Rough figures, taken from calculations and perturbed at random.

Based on approximate r2SCAN+rVV10 with HSE06 band edges, the E_v(CuCrO2) - E_v(KMgH3) for R-3m CuCrO2(01-12) on Pm-3m KMgH3(110) is estimated at 1.27 eV.
Method: approximate r2SCAN+rVV10 with HSE06 band edges; property: E_v(BN) - E_v(BaMoO4); structure: the BN (110) (F-43m)/BaMoO4 (112) (I4_1/a) heterojunction; value: about 1.64 eV.
With exchange and correlation described by approximate r2SCAN+rVV10 with HSE06 band edges, the E_v(Sr3V2O8) - E_v(ZrO2) for R-3m Sr3V2O8(01-12) on P42/nmc ZrO2(001) is -0.2 eV.
The entry for the MgO (100) (Fm-3m)/NdPO4 (011) (P2_1/c) heterojunction (remark: 4f levels left out) records the approximate r2SCAN+rVV10 with HSE06 band edges E_v(MgO) - E_v(NdPO4) as about 1.62 eV.
Result for the InGa3N4 (010) (Cm) [wurtzite (11-20)]/OsP2 (001) (Pnnm) heterojunction, approximate r2SCAN+rVV10 with HSE06 band edges level, E_v(InGa3N4) - E_v(OsP2): -1.75 eV.
Density functional theory with approximate r2SCAN+rVV10 with HSE06 band edges puts the E_v(AlGaAs2) - E_v(NdN) for the AlGaAs2 (001) (P-4m2) [zincblende (100)]/NdN (100) (Fm-3m) heterojunction (remark: 4f levels left out) at about 0.53 eV.
Q: What is the approximate r2SCAN+rVV10 with HSE06 band edges E_v(HfO2) - E_v(KDyS2) for the HfO2 (111) (Fm-3m)/KDyS2 (0001) (R-3m) heterojunction (remark: 4f levels left out)? A: about -4.83 eV.
The entry for the SrHfO3 (001) (Pnma)/Si3N4 (10-10) (P31c) heterojunction records the approximate r2SCAN+rVV10 with HSE06 band edges E_v(SrHfO3) - E_v(Si3N4) as about -2.0 eV.
With approximate r2SCAN+rVV10 with HSE06 band edges, the E_v(Ca4P2O) - E_v(Cd2GeAs4) for the Ca4P2O (001) (I4/mmm)/Cd2GeAs4 (001) (Pnma) heterojunction is about -0.5 eV.
